CeAu2In (space group P1) by ML-DFT (PBEsol) -> electrical resistivity at 300 K 87 uOhm cm
trigonal CaMgZn4Ga4Ge4 (space group P-3m1) by ML-r2SCAN meta-GGA -> electrical resistivity at 300 K 26.0 uOhm cm
trigonal NbBeBC (space group P-3m1) by ML-r2SCAN meta-GGA -> electrical resistivity at 300 K 33.6 uOhm cm
V4GeO2 (space group I4/mmm) by ML-DFT (PBEsol) -> electrical resistivity at 300 K 72 uOhm cm
tetragonal Pd5InSb (space group P4/mmm) by ML-r2SCAN meta-GGA -> electrical resistivity at 300 K 9.7 uOhm cm
tetragonal TiCo2Si2 (space group P4/nmm) by ML-r2SCAN meta-GGA -> electrical resistivity at 300 K 50 uOhm cm
monoclinic Th5Rh2 (space group C2/c) by ML-r2SCAN meta-GGA -> electrical resistivity at 300 K 149 uOhm cm
CrSi3BC (space group P-3m1) by ML-PBEsol + SOC -> electrical resistivity at 300 K 30.0 uOhm cm